Approximate values from a learned model for possibly hypothetical materials

silicon disulfide (space group No. 14), phosphorus atom occupying a silicon lattice site (P_Si) / ML-HSE06 hybrid DFT (remark: further charges may be stable) / transition level above valence band (+1/0): 2.55 eV
MoRh3 on AlSb(001) / ML-r2SCAN meta-GGA / interface energy: -0.08 J/m²
Ta5Mn2VAu (space group Pmm2) / ML-r2SCAN meta-GGA / shear modulus: 88 GPa
a-Al30.2B14.2O34N21.7 / ML-r2SCAN meta-GGA (remark: a learned potential made the glass) / static dielectric constant: 8.0